# Values estimated by a neural network for real and hypothetical materials (not calculations)

Compound & Space group & System & Method & Remark & Result \\
\hline
CaSb$_5$ & P6/mmm & - & ML-r2SCAN & - & volume-specific absorption cross-section σ$_{abs}$/V of a small sphere in H₂O (400–700 nm) 10.1 μm²/μm³ \\
SrS(100)/PdS(001) heterojunction & - & - & ML-r²SCAN+rVV10 with HSE06 band edges & - & conduction band discontinuity ΔE$_c$ (positive if higher in SrS) 2.04 eV \\
LaGeSb2 & P4/mmm & - & ML-r²SCAN+rVV10 & - & L* 85.0 \\
Hg$_2$As$_3$Cl & C2/c & selenium-for-chlorine substitution, Δμ at the growth limit of lowest defect ΔH$_f$ & ML-r²SCAN with HSE06 band edges & further charges may be stable & formation energy in the -1 charge state with the Fermi level at the valence band maximum 1.28 eV \\